Predictions of a model fitted to DFT (not simulated directly):

ML-DFT-r2SCAN run on YPdCu₂Ga₄ intermetallic (R-3m) finished: colour CIELAB (L*) = 77.6